crystal; symmetry; method; DFT (RPBE) adsorption energy for H* [eV]
Cu7Fe5(101) slab; I4mm, tetragonal; ML-RPBE; -0.40